However they are worded, all statements below give machine-learned estimates of the named method's results, not calculations or measurements. Some random noise has been added.

This section concerns the Cu(111)/MgF2(110) (rutile structure) interface after the addition of a sheet density of 6.7e14 P atoms per cm² (remark: this method failed a lab check: a work of adhesion's change between two substrates), whose film-substrate work of separation (including relaxation, with the impurity remaining on the surface where it is more stable) in ML-predicted r2SCAN+rVV10 is 0.55 J/m2.
Turning to substitutional Sn on the Si site at the buried interface of PtGe2-covered Si(001) (remark: an idealized interface), the ML-predicted r2SCAN interfacial segregation energy amounts to -0.6 eV.
This section concerns an interface between Yb3Ge5 and Ge(111) containing the S-on-Ge substitution (remark: an idealized interface), whose segregation energy in ML-predicted r2SCAN is -2.1 eV.
ML-predicted HSE06 puts the pair binding energy (energy of the isolated neutral defects minus that of the neutral pair) for zircon, ZrSiO4 with interstitial Mo sitting right next to substitutional As on the Si site at 0.9 eV.
Evaluating the pair binding energy (energy of the isolated neutral defects minus that of the neutral pair) for a pair of adjacent defects in SiGe, ordered as zinc blende (the real alloy is random) comprising Ca occupying one Ge site and the Hf-on-Si substitution with ML-predicted HSE06 gives 2.6 eV.
Property: segregation energy; system: an extra Co atom between lattice sites at an interface site in the NbB (relaxed from COD 1511254)/Si(001) stack (remark: an idealized interface); ML-predicted r2SCAN value: -2.7 eV.
Note that the ML-predicted HSE06 binding energy (separated minus paired, all defects neutral) for substitutional F on the O site with an interstitial Na atom as its nearest neighbour in MgO is 0.7 eV.
Density functional theory with ML-predicted r2SCAN puts the work of adhesion (energy per area to part the interface into relaxed surfaces, leaving the impurity where the energy is lower) for TiAl(101) on Ti2N(101) (anti-rutile structure) with F at a coverage of 0.44 ML between them (remark: not checked against measurements) at 0.9 J/m².
ML-predicted r2SCAN+rVV10 | Cd(0001) on B-ended aluminium diboride-type AlB2(0001) with F at a dose of 1.8e14 cm^-2 where the two meet (remark: this method has passed no lab check, and failed one on pairs that react) | relaxed work of adhesion | about 1.0 J/m²
Note that the ML-predicted r2SCAN interfacial segregation energy for a single Zn interstitial in the interfacial region of Ta5Si3 (relaxed from COD 1528331)/Ge(001) (remark: an idealized interface) is about -3.1 eV.
In the ML-predicted r2SCAN+rVV10 description of the Ag(001)-on-Al2O3(0001) (corundum structure) interface carrying Zr at a dose of 4.1e14 cm^-2 (remark: this method failed a lab check: a work of adhesion's change between two substrates), the relaxed interfacial work of separation is 2.72 J/m².
Within the ML-predicted HSE06 approximation, the neutral complex binding energy for Co on the Si sublattice and a substitutional H atom on neighbouring sites in silicon takes the value 1.68 eV.
The value we adopt for the ML-predicted r2SCAN relaxed separation energy per unit area of an overlayer of Ag(111) on matlockite-type LaOBr(001) with an amount of B equivalent to 0.42 ML at the buried interface (remark: not checked against measurements) is 0.2 J/m².
The neutral-pair binding energy for Mg at a site normally held by Cd in the first coordination shell of interstitial Al in CdTe, according to ML-predicted HSE06, is 0.8 eV.
Applied to the Li adatom next to vanadium substituting for W in monolayer WSe2, ML-predicted HSE06 gives the pairing energy (isolated neutral defects minus neutral pair, positive if bound) as about 2.0 eV.
For Sn(100)/rock salt-type VC(110) with 0.94 ML of Mg between film and substrate (remark: this method has passed no lab check, and failed one on pairs that react), the work of adhesion (energy per area to part the interface into relaxed surfaces, leaving the impurity where the energy is lower) at the ML-predicted r2SCAN+rVV10 level of theory is 1.7 J/m2.
